# Properties predicted by machine learning for known or invented materials

ML-r2SCAN+rVV10 with HSE06 band edges predicts that the point defect Zn_i in Zn3SeS2 (Cmc21) (optimal growth conditions for forming the defect) (remark: further charges may be stable) has a formation energy for E_F in the middle of the band gap of 2.1 eV.

ML-r2SCAN with HSE06 band edges gives Ca vacancy in Ca6TiO8 (Fm-3m) (in the growth that favours it most) (remark: further charges may be stable) a formation energy for E_F in the middle of the band gap of 0.8 eV.

ML-r2SCAN with HSE06 band edges predicts that the point defect Lu_i in RhLuS3 (Pnma) (optimal growth conditions for forming the defect) (remark: further charges may be stable) has a formation energy for E_F in the middle of the band gap of 4.2 eV.

ML-r2SCAN+rVV10 with HSE06 band edges gives the point defect Ga_P in Cu2AgP6 (P21/c) (optimal growth conditions for forming the defect) (remark: further charges may be stable) a formation energy for E_F in the middle of the band gap of 1.1 eV.

ML-r2SCAN with HSE06 band edges predicts that the point defect I_Te in Be5Te3Se2 (I-4m2) (optimal growth conditions for forming the defect) (remark: further charges may be stable) has a formation energy for E_F in the middle of the band gap of 1.2 eV.

an ML model of the study of a defect (r2SCAN, against HSE06's band edges) gives the point defect Mg_Te in TeSO4 (Cc) (remark: further charges may be stable) an E_f(defect) at E_F = (E_V + E_C)/2 for the most favorable chemical potentials of 1.4 eV.

ML-r2SCAN+rVV10 with HSE06 band edges predicts that the point defect Mg_Ba in BaMgTe2 (Pnma) (optimal growth conditions for forming the defect) (remark: further charges may be stable) has a formation energy for E_F in the middle of the band gap of 0.6 eV.

an ML model of the study of a defect (r2SCAN+rVV10, against HSE06's band edges) gives Er on Bi's site in BiTe2 (C2/m) (remark: further charges may be stable) an E_f(defect) at E_F = (E_V + E_C)/2 for the most favorable chemical potentials of 0.4 eV.